## In0.25Al0.375Ga0.375As/In0.9375Ga0.0625P0.9375Sb0.0625 interface, strained to InP (001)
ML-HSE06+SOC results
remark: this method failed a lab check
electron barrier from the first layer into the second layer: -0.20 eV

## Al0.9375Ga0.0625Sb/Al0.75Ga0.25As0.0625Sb0.9375 on InP(001)
ML-HSE06+SOC results
remark: this method failed a lab check
electron barrier from the first layer into the second layer: 0.04 eV

## ZnSe/Hg0.0625Zn0.9375Te interface, strained to InP (001)
ML-HSE06+SOC results
remark: this method failed a lab check
electron barrier from the first layer into the second layer: 0.75 eV

## In0.1875Al0.125Ga0.6875As/In0.5625Al0.4375As interface, strained to InAs (001)
ML-HSE06+SOC results
remark: this method failed a lab check
electron barrier from the first layer into the second layer: 0.29 eV

## In0.0625Al0.5625Ga0.375As/In0.9375Al0.0625P interface, strained to AlAs0.875P0.125 (001)
ML-HSE06+SOC results
remark: this method failed a lab check
electron barrier from the first layer into the second layer: -0.42 eV

## AlAs0.5Sb0.5/ZnTe interface, strained to In0.34Al0.66As (001)
ML-HSE06+SOC results
remark: this method failed a lab check
electron barrier from the first layer into the second layer: 0.43 eV

## Al0.875Ga0.125Sb/In0.8125Al0.1875As interface, strained to InAs (001)
ML-HSE06+SOC results
remark: this method failed a lab check
electron barrier from the first layer into the second layer: -1.13 eV

## GaAs0.375Sb0.625/Al0.1875Ga0.8125Sb on InAs(001)
ML-HSE06+SOC results
remark: this method failed a lab check
electron barrier from the first layer into the second layer: 0.52 eV

## GaAs0.6875P0.3125/AlP0.375Sb0.625 interface, strained to GaAs (001)
ML-HSE06+SOC results
remark: this method failed a lab check
electron barrier from the first layer into the second layer: -0.23 eV

## Al0.375Ga0.625As/AlAs interface, strained to Al0.125Ga0.875P (001)
ML-HSE06+SOC results
remark: this method failed a lab check
electron barrier from the first layer into the second layer: -0.42 eV

## Al0.0625Ga0.9375Sb/In0.3125Al0.625Ga0.0625Sb interface, strained to GaSb (001)
ML-HSE06+SOC results
remark: this method failed a lab check
electron barrier from the first layer into the second layer: 0.41 eV

## InAs/Al0.0625Ga0.9375Sb interface, strained to InAs0.5P0.5 (001)
ML-HSE06+SOC results
remark: this method failed a lab check
electron barrier from the first layer into the second layer: 1.03 eV

## In0.75Al0.1875Ga0.0625As0.625Sb0.375/CdS0.6875Te0.3125 interface, strained to ZnTe (110)
ML-HSE06+SOC results
remark: this method failed a lab check
electron barrier from the first layer into the second layer: -0.07 eV

## In0.0625Al0.4375Ga0.5As/GaAs on GaAs(001)
ML-HSE06+SOC results
remark: this method failed a lab check
electron barrier from the first layer into the second layer: -0.32 eV

## Hg0.5Mg0.5S/Al0.5Ga0.5As0.9375P0.0625 interface, strained to InP (001)
ML-HSE06+SOC results
remark: this method failed a lab check
electron barrier from the first layer into the second layer: 0.80 eV

## Si0.5Ge0.5/Si0.625Ge0.375 interface, strained to Ge0.9Sn0.1 (110)
ML-HSE06+SOC results
remark: this method failed a lab check
electron barrier from the first layer into the second layer: -0.05 eV

## Si0.03125Ge0.96875/AlAs0.625P0.375 interface, strained to In0.9625Ga0.0375P (001)
ML-HSE06+SOC results
remark: this method failed a lab check
electron barrier from the first layer into the second layer: 0.13 eV

## AlAs0.1875P0.8125/GaAs interface, strained to GaAs (110)
ML-HSE06+SOC results
remark: this method failed a lab check
electron barrier from the first layer into the second layer: 0.16 eV

## In0.1875Al0.125Ga0.6875P/MgS interface, strained to GaAs (001)
ML-HSE06+SOC results
remark: this method failed a lab check
electron barrier from the first layer into the second layer: 0.32 eV

## In0.375Ga0.625As/GaAs0.5625Sb0.4375 interface, strained to In0.4375Ga0.5625P (001)
ML-HSE06+SOC results
remark: this method failed a lab check
electron barrier from the first layer into the second layer: 0.49 eV

## In0.5625Al0.1875Ga0.25P/GaAs0.875Sb0.125 on GaAs(001)
ML-HSE06+SOC results
remark: this method failed a lab check
electron barrier from the first layer into the second layer: -0.28 eV

## Al0.125Ga0.875As/Zn0.8125Cd0.1875Se0.5625Te0.4375 on GaAs(110)
ML-HSE06+SOC results
remark: this method failed a lab check
electron barrier from the first layer into the second layer: 0.12 eV

## GaAs/Al0.9375Ga0.0625P on GaAs(110)
ML-HSE06+SOC results
remark: this method failed a lab check
electron barrier from the first layer into the second layer: -0.18 eV

## In0.3125Ga0.6875Sb/In0.25Al0.125Ga0.625As interface, strained to In0.1875Al0.25Ga0.5625As0.4375P0.5625 (001)
ML-HSE06+SOC results
remark: this method failed a lab check
electron barrier from the first layer into the second layer: 0.00 eV

## CdSe/Cd0.8125Mg0.1875Se interface, strained to InAs (110)
ML-HSE06+SOC results
remark: this method failed a lab check
electron barrier from the first layer into the second layer: 0.21 eV

## Si0.71875Ge0.28125/Zn0.375Cd0.625S interface, strained to Si0.1875Ge0.8125 (001)
ML-HSE06+SOC results
remark: this method failed a lab check
electron barrier from the first layer into the second layer: 0.00 eV

## In0.0625Al0.9375As/GaAs0.75P0.25 interface, strained to GaAs (001)
ML-HSE06+SOC results
remark: this method failed a lab check
electron barrier from the first layer into the second layer: 0.02 eV

## GaAs0.0625Sb0.9375/InAs0.9375Sb0.0625 interface, strained to InAs0.625Sb0.375 (001)
ML-HSE06+SOC results
remark: this method failed a lab check
electron barrier from the first layer into the second layer: -0.67 eV

## In0.5Ga0.5As/Al0.375Ga0.625Sb interface, strained to GaAs0.75P0.25 (001)
ML-HSE06+SOC results
remark: this method failed a lab check
electron barrier from the first layer into the second layer: 0.31 eV

## In0.5Ga0.5As/In0.5Al0.5As0.75P0.25 interface, strained to Zn0.03Cd0.97S (110)
ML-HSE06+SOC results
remark: this method failed a lab check
electron barrier from the first layer into the second layer: 0.56 eV

## In0.4375Al0.5625As0.5625P0.4375/Al0.3125Ga0.6875Sb on InP0.875Sb0.125(001)
ML-HSE06+SOC results
remark: this method failed a lab check
electron barrier from the first layer into the second layer: 0.34 eV

## GaAs0.5Sb0.5/In0.4375Al0.5625As on InP(001)
ML-HSE06+SOC results
remark: this method failed a lab check
electron barrier from the first layer into the second layer: 0.11 eV